These calculated values have been blurred a little, so none is exact

approximate HSE06 run on HfZrO4 (Pc), Sc occupying one Hf site directly beside W at a site normally held by Hf, an ordered alloy (remark: some electrons of Sc_Hf–W_Hf(-5) may be the host's own; some electrons of W_Hf(-4) may be the host's own) finished: binding energy (positive if they attract) (Sc_Hf(-1) + W_Hf(-4) → Sc_Hf–W_Hf(-5)) = 0 eV
approximate HSE06 run on wurtzite GaN, vacancy-assisted S on N sites (with V_N) [+2] (remark: The guest and the vacancy have formal charges of one sign, so they may repel, and be kept together only by the definition) finished: migration energy (within the (0 0 1) plane) = 4.53 eV
approximate HSE06 run on silicon, nearest-neighbor pair of a B_Si substitution and gold on the silicon site finished: charge-conserving binding energy for Au_Si(+1) + B_Si(-1) + h⁺ → Au_Si–B_Si(+1) = 0.65 eV
approximate HSE06 run on 4H-SiC, nearest-neighbor pair of a H interstitial and a Ga atom occupying a Si site finished: transition level below conduction band (0/-2) = 0.98 eV
approximate HSE06 run on β-Ga2O3, Fe on Ga's site next to N on O's site finished: E_B (neutral) = -0.04 eV
approximate HSE06 run on monoclinic HfO2, Mg_Hf substitution paired with W substituting for Hf finished: -1/-2 level, VBM-referenced = 3.3 eV
approximate HSE06 run on theta-Al2O3 (C2/m), N in place of one O atom paired with a H_i interstitial finished: +2/0 ionization level above the VBM = 0.59 eV
approximate HSE06 run on InGaZnO4 (P2/m), Al at a Zn site paired with a N atom occupying an O site, an ordered alloy finished: location of ε(+1/0) above the valence band edge = 1.46 eV